# Predictions of a model fitted to DFT for possibly hypothetical materials (not first-principles results)

ML-HSE06+SOC run on AlP/In0.125Al0.5625Ga0.3125As0.5P0.5 heterojunction (substrate: GaAs0.1875P0.8125(110)) (remark: this method failed a lab check) finished: conduction-band edge of In0.125Al0.5625Ga0.3125As0.5P0.5 above that of AlP = 0.2 eV
ML-r2SCAN run on Zr4Bi2AsP (P-3m1) finished: average linear thermal expansion coefficient at 300 K = 9 ppm/°C
ML-r2SCAN+rVV10 run on amorphous Zn40Ge36W24 oxide (remark: a learned potential made the glass) finished: ΔE_f = -1.9 eV per atom
ML-PBEsol run on Al3B8 (Cmmm), (1 1 0) face finished: WF = 4.4 eV